These calculated values have been blurred a little, so none is exact.

If approximate HSE06 hybrid DFT is used for the C-Nb pair (CO–NbHf) in monoclinic hafnium oxide (remark: C_O–Nb_Hf(+7) may not be converged; C_O–Nb_Hf(+5) may not be converged), the resulting trap level Et − Ev (7+/5+) is 1.8 eV.
If you need the energy at the top of the highest solute-atom jump for Hf migration by the vacancy mechanism in YOF (R-3m, rhombohedral, on Y's site, paired with a vacancy of Y, charge -2), approximate r2SCAN meta-GGA gives 2.99 eV.
For a system consisting of ZrSe2 on PtTeS (remark: this method failed a lab check: barrier for holes), the approximate r2SCAN+rVV10 with HSE06 band edges VBO (PtTeS − ZrSe2) is -0.65 eV.
What does approximate HSE06 hybrid DFT give for the interstitial site energy at the interface, referenced to the main interface site of F as an interstitial at the interface of Si on Si0.75Ge0.25(001) (1.66×10¹⁴ per cm²) (remark: the alloy is an ordered stand-in)? about 0.0 eV.
This section concerns the Na interstitial at the interface between Si0.5Ge0.5 and the Si(110) substrate (0.6·10¹⁴ at./cm²) (remark: the alloy is an ordered stand-in), whose ΔE_seg (bulk Si → interface) in approximate r2SCAN meta-GGA is about -0.29 eV.
For WS2 on SbI3 (remark: this method failed a lab check: barrier for holes), the VBO (SbI3 − WS2) expected from approximate r2SCAN+rVV10 with HSE06 band edges is about -0.6 eV.
The short answer is that the approximate r2SCAN meta-GGA GB segregation free energy for Ni-doped Pt at 400 K is about 0.2 eV.
For a bismuth tellurobromide/phosphorene heterobilayer (remark: unreliable, as it has next to no gap; this method failed a lab check: barrier for holes), the VBO (phosphorene − BiTeBr) at the approximate r2SCAN+rVV10 with HSE06 band edges level of theory is 1.45 eV.
In this work, the association energy (neutral defects, energy released on pairing) for the Al-Sr pair (AlHf–SrHf) in ferroelectric orthorhombic hafnium oxide (remark: the host may rearrange around Al_Hf–Sr_Hf(0)) at the approximate HSE06 hybrid DFT level is about 1.2 eV.
Question: For a cadmium bromide/MoTeS heterobilayer (remark: this method failed a lab check: barrier for holes), what is the VBO (MoTeS − CdBr2) in approximate r2SCAN+rVV10 with HSE06 band edges? Answer: about 2.04 eV.
The entry for the C-Mo pair (CS–MoW) in 2H-tungsten disulfide records the approximate HSE06 hybrid DFT trap level Et − Ev (1-/2-) as 1.41 eV.
For a system consisting of W_{i} migration in zirconium silicate (I4_1/amd, zircon-type, 6+ charge state), the approximate r2SCAN meta-GGA migration energy barrier along the [0 0 1] direction is 1.5 eV.
For a system consisting of GaAs/In0.4375Al0.0625Ga0.5P on GaAs(001), the approximate HSE06 with spin–orbit coupling VBO (GaAs − In0.4375Al0.0625Ga0.5P) is 0.48 eV.
Approximate r2SCAN+rVV10 with HSE06 band edges predicts the φBn for tetragonal Zr2Ni(110) deposited on orthorhombic AlGaN2(010) [wurtzite (10-10)] (remark: this method failed a lab check: a barrier's change between two metals on one substrate) to be about 1.18 eV.
In the approximate HSE06 with spin–orbit coupling description of a Mg0.25Cd0.75Te/CdTe0.875S0.125 heterostructure, (001) orientation, at the in-plane lattice constant of CdTe, the CBO (CdS0.125Te0.875 − Cd0.75Mg0.25Te) is -0.54 eV.
For a W0.75Mo0.25Te2/WTeSe heterobilayer, we find the approximate r2SCAN+rVV10 with HSE06 band edges CBO (Mo0.25W0.75Te2 − WTeSe) to be about 0.6 eV.
For the C-Hf pair (CO–HfSi) in α-quartz silica (P3_221) (remark: C_O–Hf_Si(+3) has rearranged away from the named sites; C_O–Hf_Si(+3) may not be converged; C_O–Hf_Si(+2) may not be converged; the host may rearrange around C_O–Hf_Si(+2); the host may rearrange around C_O–Hf_Si(+3)), approximate PBE0 gives the trap level Et − Ev (3+/2+) as about 0.9 eV.
